Predictions of a model fitted to DFT for real and hypothetical materials (not first-principles results)

ML-r²SCAN+U run on Co2AgF7 (C2/c, no. 15) finished: magnetization = 0.011 T
ML-r²SCAN run on AlMn2YC (Cmcm, no. 63) finished: electronic DOS at the Fermi energy = 0.373 per eV per atom
ML-r²SCAN+U run on Al4CoMnO8 (F-43m, no. 216) finished: energy of the next same-spin conduction band above the lowest conduction band = 0.05 eV
ML-r²SCAN+rVV10 run on CsKRb2Hf2S6 (P2221) finished: predicted direct band gap = 2.67 eV
ML-r²SCAN run on TaNbCrIn (R-3m) finished: reflectance at 550 nm = 54.5 %
ML-r²SCAN+U shifted to the HSE06 gap run on Zn2Al2MnTaO8 (P21/c, no. 14) finished: direct-transition absorption coefficient α(589 nm) = 0.2 per μm
ML-r²SCAN run on RuIn2O5 (Pbam, no. 55) finished: maximum magnetic moment on an individual atom = 1.02 Bohr magnetons
ML-r²SCAN run on Ga2MgSc3 (Pmc21, no. 26) finished: 400–700 nm absorption cross section per volume of a sphere in water in the small-particle limit = 17.5 μm²/μm³
ML-r²SCAN+rVV10 run on Ra3P2O (Pbam, no. 55) finished: phonon contribution to the Helmholtz free energy (T = 50 K) = 24.4 meV atom⁻¹
ML-r²SCAN run on CaMg2In2B11Ir (C2/m, no. 12) finished: ω_p,min = 1.91 eV
ML-r²SCAN with HSE06 band edges run on GaCuO2 (R-3m, no. 166), Ga_Cu defect, Δμ at the growth limit of lowest defect ΔH_f (remark: further charges may be stable) finished: formation energy at the VBM for charge state +1 = 1.96 eV
ML-HSE06 run on GaAs (P63mc), (11-20) surface, from the bulk band edges finished: EA = 3.85 eV